Crystal; Symmetry; System; Method; Remark; Result
amorphous ZnSe (atomic ratio Zn:Se = 2:98); -; -; ML-r²SCAN; a learned potential made the glass; static dielectric constant 8.3
ordered K0.5Na0.5NiO2; P1; -; ML-r2SCAN+U; -; mean electron mass 6.7 m_e
amorphous Ta42W31La27 oxide; -; -; ML-r²SCAN; a learned potential made the glass; static dielectric constant 15.4
crystalline Ti3WN4/amorphous Al2O3 interface; -; -; ML-r²SCAN; a learned potential made the glass; unrelaxed work of separation 1.40 J/m²
Sr2GeO4 (strontium orthogermanate); Fddd; C_O center; ML-r2SCAN with HSE06 band edges; further charges may be stable; transition level above valence band (0/-1) 3.82 eV
Ru2TiIn4Sn; P42/m; temperature: 300; ML-r²SCAN; -; mean lattice thermal conductivity with one isotope of each element at 300 K by the Boltzmann equation in r2SCAN 2.60 W/(m K)
amorphous Ti–Ge–Sn–O (21.3 at.% Ti, 6.7 at.% Ge, 5.3 at.% Sn and 66.7 at.% O); -; -; ML-r2SCAN+rVV10; a learned potential made the glass; Young's modulus 107 GPa
HfZr3N3; Pm-3m; -; ML-r²SCAN; -; estimated band gap 0.00 eV
Ra6CaSb2Ru2O17; C2/c; -; ML-r²SCAN; -; shear modulus 57 GPa
Si2AlWO6; P21/c; -; ML-r2SCAN+U; without LO-TO splitting; top optical phonon 1088 cm-1
Mn5Ga2N; I4/mcm; (2 1 3)-oriented surface; ML-RPBE; -; adsorption energy of O by RPBE -0.80 eV
YAu contact on Ge(110); -; -; ML-r²SCAN; -; interface energy -0.16 J/m²